Surrogate-model predictions

crystal; functional; remark; work of separation per unit area [J/m2]
Pm-3m YPt3(110) on P63/mmc WSe2(0001); ML-predicted r²SCAN+rVV10; this method failed a lab check: work of separation; 1.46
rock-salt ThGe(100) on cubic LuMg(100); ML-predicted r²SCAN+rVV10; -; 2.19
orthorhombic PtGe(101) on orthorhombic Mo₂C(101); ML-predicted r²SCAN+rVV10; -; 3.45
tetragonal BaNb₄O₆(001) on monoclinic TiO(201̄); ML-predicted r²SCAN+rVV10; -; 2.65
tetragonal Cu₂S(101) on tetragonal LaCuOS(001); ML-predicted r²SCAN+rVV10; -; 1.25
AlB2-type ThNi₂(0001) on hexagonal TiSe(101̄0); ML-predicted r²SCAN+rVV10; -; 2.58
Pm-3n Mo3Si(111) on P63/mmc Pt2Si3(0001); ML-predicted r²SCAN+rVV10; -; 4.29
tetragonal TaTe₄(100) on tetragonal AgInS₂(110); ML-predicted r²SCAN+rVV10; this method failed a lab check: work of separation; 0.39